Rough figures, taken from calculations and perturbed at random.

For reference, the approximate r2SCAN double acceptor level (2-/-) above E_v for Cl on O's site next to Mg on Zr's site in monoclinic ZrO2 (P21/c) is 4.29 eV.
The approximate HSE06 result for the transition level (4-/2-) above E_v of Si on Al's site next to Zn on Al's site in α-Al2O3 (R-3c) (remark: some electrons of Si_Al–Zn_Al(-4) may be the host's own; Si_Al–Zn_Al(-4) may not be converged) is about 8.28 eV.
For the F-H pair (F_O–H_i) in C-type scandium(III) oxide, the approximate PBE0 double acceptor level (2-/-) above E_v is about 5.9 eV.
Our approximate r2SCAN estimate of the transition level (0/2+) above E_v for the Y-O pair (Y_La–O_i) in hexagonal lanthanum(III) oxide (P-3m1) is about 0.49 eV.
In the approximate PBE0 description of the La-N pair (La_Hf–N_O) in hafnium zirconate (HfZrO4) (Pc, an ordered alloy), the transition level (2-/0) above E_v is about 2.75 eV.
In this work, the double donor level (+/2+) above E_v for Mg on In's site next to Si on In's site in bixbyite In2O3 (Ia-3) (remark: the host may rearrange around Mg_In–Si_In(+2)) at the approximate r2SCAN level is about -0.5 eV.
The predicted transition level (+/3+) above E_v for the S-H pair (S_O–H_i) in beta-gallia (C2/m), using approximate r2SCAN, is about 0.11 eV.
In this work, the transition level (-/+) above E_v for the Y-Zr pair (Y_La–Zr_La) in hexagonal lanthanum(III) oxide at the approximate HSE06 level is about 4.47 eV.
The approximate HSE06 value of the double acceptor level (2-/-) above E_v for the Sb-vacancy pair (Sb_Si–Va_Ge) in zincblende SiGe (an ordered alloy) (remark: Sb_Si–v_Ge(-1) can rearrange into a lower defect; Sb_Si–v_Ge(-2) can rearrange into a lower defect; Sb_Si–v_Ge can rearrange into a lower defect) is about 1.30 eV.
Turning to the C-vacancy pair (C_Al–Va_O) in alpha-aluminium oxide (R-3c) (remark: C_Al–v_O(-2) can rearrange into a lower defect; C_Al–v_O(-4) can rearrange into a lower defect; C_Al–v_O(-4) may not be converged; C_Al–v_O can rearrange into a lower defect; the host may rearrange around C_Al–v_O(-4)), the approximate PBE0 transition level (4-/2-) above E_v amounts to about 7.55 eV.
Method: approximate HSE06; property: transition level (-/+) above E_v; structure: the H interstitial (H_i) in rhombohedral lanthanum aluminum oxide; value: about 4.42 eV.
In this work, the double acceptor level (2-/-) above E_v for La on Zr's site next to N on O's site in ZrSiO4 (I41/amd) at the approximate PBE0 level is 3.5 eV.
Approximate r2SCAN puts the donor level (0/+) above E_v for Ga on Hf's site next to Y on Hf's site in HfZrO4 (Pc, an ordered alloy) (remark: the host may rearrange around Ga_Hf–Y_Hf(+1); the host may rearrange around Ga_Hf–Y_Hf(0)) at 0.47 eV.
The predicted double acceptor level (2-/-) above E_v for the N-vacancy pair (N_S–Va_S) in 2H-molybdenum(IV) sulfide (remark: N_S–v_S(-2) has its parts in two layers; at or just beyond a band edge in HSE06), using approximate HSE06, is about 1.45 eV.
